Surrogate-model predictions for materials that may not exist (not first-principles results):

* MgZnSi2O6 (space group No. 15): ML-r²SCAN bulk modulus 107 GPa
* YGdNi4Al2 (space group No. 187): ML-r²SCAN bulk modulus 98 GPa